ML-r²SCAN+rVV10 with HSE06 band edges gives C (111) (diamond structure) with an AgMg (110) overlayer an electron barrier height of 3.78 eV.

ML-r2SCAN gives monoclinic Bi3AuO6 (bismuth gold oxide) [#10] an optical dielectric constant of 6.68.

ML-r²SCAN+rVV10 predicts that Al3Sc(111) on TiSi2(010) (C54 structure) (remark: this method failed a lab check) has a work of interfacial separation per unit area of 2.53 J m-2.

ML-r²SCAN+rVV10 gives Pnma Co2Si(100) on Pa-3 PdSb2(111) (remark: this method failed a lab check) an interface separation energy of 3.48 J m-2.